Wherever a method is named below, the value is a machine-learned estimate of what it would give, not a calculation or measurement. Some random noise has been added.

Note on Ru(0001) on lithium niobate-type LiTaO3(10-10) with C impurities at 1.1e15 cm⁻² where the two meet (remark: this method failed a lab check: a work of adhesion's change between two substrates): relaxed interfacial work of separation with ML-predicted r2SCAN+rVV10 is 1.41 J/m2.
Estimated separation energy per unit area (after relaxation, impurity kept on the side that minimizes the energy) for the Fe(110)-on-Co-ended FeSi-type CoSi(111) interface carrying 12.1 atoms of Cl per square nanometre (remark: this method has passed no lab check, and failed one on pairs that react) (ML-predicted r2SCAN+rVV10): about 0.68 J/m2.
For Zn(0001) on β-YF3-type YF3(010) with F impurities at 7.2e14 cm⁻² between them (remark: not checked against measurements), the work of separation at the ML-predicted r2SCAN level of theory is about 0.7 J/m2.
Based on ML-predicted r2SCAN+rVV10, the work of separation for an interface holding 10.2 Si atoms per square nanometre between RuAl(110) and β-gallia-type Al2O3(100) (remark: this method failed a lab check: a work of adhesion's change between two substrates) is estimated at about 0.16 J/m².
We consider RuAl(110) on B-ended ZrB2(0001) (aluminium diboride structure) with 8.4e14 atoms/cm² of F trapped beneath the film (remark: not checked against measurements), for which the ML-predicted r2SCAN work of separation (relaxed separated slabs minus the joined interface, per unit area, with the impurity on its preferred side) is 0.5 J/m2.
